# Surrogate-model predictions for materials that may not exist (not calculations)

## orthorhombic MgSeO<sub>4</sub> (Cmcm), point defect N<sub>O</sub>
ML-r²SCAN with HSE06 band edges results
remark: further charges may be stable
acceptor ionization energy (0/-1): 2.93 eV